ML-r2SCAN+rVV10 predicts that Ba2YAlS5 [Cmc21] has a Debye temperature from the first moment of the phonon density of states of 378 K.
ML-r2SCAN+U predicts that Ni₃O₄ [I4₁/amd, tetragonal] has a Debye temperature from the first moment of the phonon density of states of 749 K.
ML-r2SCAN+rVV10 gives GaTeP₃ [P2₁/c, monoclinic] a Debye temperature from the first moment of the phonon density of states of 437 K.
ML-DFT (r2SCAN) predicts that hafnium titanate (HfTiO₄) [I4₁/a, tetragonal] has a Debye temperature from the first moment of the phonon density of states of 740 K.